Estimates for ideal, clean interfaces

ZrC(100) on AgInO₂(01-12)
functional: ML-r2SCAN+rVV10
remark: this method failed a lab check: work of separation
work of separation: 2 J/m²

Pm-3m ScRh3(100) on Amm2 BaTiO3(010)
functional: ML-r2SCAN+rVV10
remark: this method failed a lab check: work of separation
work of separation: 1.6 J/m²

Pnma TiSi(110) on Pm-3m CsAu(110)
functional: ML-r2SCAN+rVV10
remark: this method failed a lab check: work of separation
work of separation: 1.1 J/m²

Pmmn TaNi3(010) on Pnnm FeAs2(010)
functional: ML-r2SCAN+rVV10
remark: this method failed a lab check: work of separation
work of separation: 3.2 J/m²

TiIr₃(100) on LaTaO₄(100)
functional: ML-r2SCAN+rVV10
remark: this method failed a lab check: work of separation
work of separation: 1.6 J/m²

CoAl(100) on AgInS₂(110)
functional: ML-r2SCAN+rVV10
remark: this method failed a lab check: work of separation
work of separation: 3.2 J/m²

NbP(001) on Ag₃PS₄(100)
functional: ML-r2SCAN+rVV10
remark: this method failed a lab check: work of separation
work of separation: 2.7 J/m²

P6/mmm YGa2(10-11) on P6/mmm LaZn5(10-10)
functional: ML-r2SCAN+rVV10
work of separation: 2.3 J/m²